Machine-learning estimates (not first-principles results).

Within ML-DFT-r2SCAN, Cs3RbAu4 (Pm-3m) is found to have a predicted band gap of 1.18 eV.